Estimates, from a fitted model

Columns: ML-estimated zero-frequency dielectric constant; ML-estimated highest optical phonon frequency [cm⁻¹]
Ir₂CoSr₂O₇ 14.2 683
K₂CBr₆ 6.9 693
Sr5Nb2As2O15 14.3 929
CrNbTe₂O₈ 27.4 883
Sr2Co0.95Mn0.05Si2O7 8.5 1025
NbEuSr₂O₆ 31.5 767
AgTa0.2Nb0.8O3 (Pbcm) 207 831
RhBr₃ 6.4 247
GdSbO₄ 13.4 755
TaCsO₃ 127 640
Al₄BaO₁₉Ti₆ 28.1 902
Co₄H₂Te₆S₂O₂₃ (C2/c, #15) 10.9 1427
Yb2CrCoO6 19.7 648
CoCa₂Ge₂O₇ 12.4 848
CuMgSr₂KF₉ 7.2 578
Ca₁.₃₄₄Ba₀.₅₇₆Nd₀.₀₄Ce₀.₀₄MgGe₂O₇ 10.3 875